Estimated by a model fitted to DFT

We ran ML-r2SCAN on migration of interstitial S in GaP (F-43m) (zinc-blende, charge 0) and found that its activation energy for migration is 0.93 eV.